Estimates, from a fitted model

For each compound: ML-estimated refractive index; ML-estimated formation enthalpy [eV/atom]; ML-estimated shear modulus [GPa]
Sr₂CaBa₂(BiO₄)₂ is 2.12, -2.50, 37.2
Cu₂Er₀.₄Sc₀.₆TaO₆ is 2.23, -2.42, 68
Na₂ZnSe₂O₈ (P2₁/c) is 1.62, -1.38, 20.7
P₀.₀₁As₁.₉₉PdO₆ is 2.20, -1.23, 80
Si₀.₄₄Ge₀.₅₆Bi₂O₅ is 2.28, -1.75, 40.7
Al₄ZnAg₂Bi₂O₁₁ is 2.12, -2.19, 52
Ni(HS)2 is 2.39, -0.33, 19.1
MgCd₃Te₄PbS is 2.96, -0.58, 13.0